FeCoNi4 (space group Pmmm)
functional: ML-r²SCAN
modulus of rigidity: 98 GPa

CuTl2Sn3 (space group Cm)
functional: ML-r²SCAN
ΔEf: 0.10 eV per atom

MgHf2O5 (space group Cmcm), Li_Mg
functional: ML-r2SCAN with HSE06 band edges
remark: further charges may be stable
acceptor level (-/0) above Ev: 1.44 eV

KW3Te3(11-20) slab (space group P6_3/m)
functional: ML-r2SCAN+rVV10
WF: 3.71 eV